Neural-network predictions for real and hypothetical materials:

La3TeS2 (P-3m1, #164); ML-HSE06 with spin-orbit coupling; estimated band gap: 0.00 eV
C11H10N2O3 (Fdd2, #43); ML-HSE; estimated band gap: 3.54 eV
Ba3DyYHf3O12 (P-62m); ML-HSE (remark: 4f levels left out); estimated band gap: 5.11 eV
BeAlMoO4 (Pnma); ML-HSE; estimated band gap: 3.75 eV
ZrZnSiIrOs3 (Amm2, #38); ML-HSE; estimated band gap: 0.00 eV
Mg3MnS4 (I222, #23); ML-HSE; estimated band gap: 3.99 eV
Pd3O5 (C2/m, #12); ML-HSE; estimated band gap: 1.14 eV
Ba6Sb2Te3 (R-3c); ML-HSE; estimated band gap: 1.64 eV